Rough figures, taken from calculations and perturbed at random.

As for a ZrSe3/GaS van der Waals heterostructure, the Ec(ZrSe3) - Ec(GaS) with approximate r2SCAN+rVV10 with HSE06 band edges comes out at -1.1 eV.
The approximate r2SCAN data give the metastable transition level ε(-5/-6) measured from the VBM for the Zn–C complex (ZnAl–CAl) in α-Al2O3 (R-3c, no. 167) (remark: C_Al–Zn_Al(-6) has rearranged away from the named sites; the host may rearrange around C_Al–Zn_Al(-6); C_Al–Zn_Al(-6) may not be converged) as about 5.29 eV.
The approximate r2SCAN transition level ε(+2/0) measured from the VBM for the F–Sb complex (F_i–Sb_Si) in zinc-blende Si0.5Ge0.5 (F-43m, no. 216, an ordered alloy) (remark: Sb_Si–F_i(+2) can rearrange into a lower defect; at or just beyond a band edge in HSE06) is about -0.71 eV.
Within approximate r2SCAN (VASP, relaxed, spin orbit: False), the electron injection barrier shift for sample 1 of the Si/amorphous Ti0.62Si0.38 junction with Si replaced by Sn at site 12 of the film (neighbour shell of 8 Ti and 1 Si) comes to about -0.03 eV.
In the approximate r2SCAN description of an interstitial copper atom at the interface of In0.25Ga0.75N grown on (0001)-oriented GaN (0.95×10¹⁴ per cm²), the interface segregation energy with respect to a bulk-like site in In0.25Ga0.75N is about 0.05 eV.
If approximate r2SCAN is used for Ni with Bi in solid solution (550 K), the resulting lowest site segregation energy ΔE_seg is about -1.78 eV.
Checked the approximate HSE06 binding energy for neutral defects (energy cost of separating the pair) for the S–Al complex (SO–AlZn) in B4 ZnO and got about -0.67 eV.
For the binding energy for neutral defects (energy cost of separating the pair) for the vacancy–C complex (VSi–CSi) in beta-Si3N4 (P6_3/m, no. 176) (remark: C_Si–v_Si can rearrange into a lower defect; v_Si can rearrange into a lower defect), the approximate HSE06 value is 2.50 eV.
